Properties predicted by machine learning for possibly hypothetical materials.

crystal & symmetry & theory & remark & result \\
\hline
amorphous B64Si18Al14P4 oxide & - & ML-r2SCAN+rVV10 & a learned potential made the glass & E 39 GPa \\
RhBi$_2$/Si(001) Schottky contact, with O segregation & - & ML-r2SCAN with HSE06 band edges & this method failed a lab check & Schottky barrier height for electrons 0.7 eV \\
LaCu2InO5 & P-1 & ML-HSE06 & - & estimated bandgap 2.9 eV \\
MnMo2O7 & P-1 & ML-r2SCAN+U+rVV10 & - & shear modulus G 23 GPa \\